Compound	Theory	E_c − E_F at the interface [eV]
Ag(001) coating on LiCl(110)	ML-r2SCAN+rVV10 with HSE06 band edges	3.73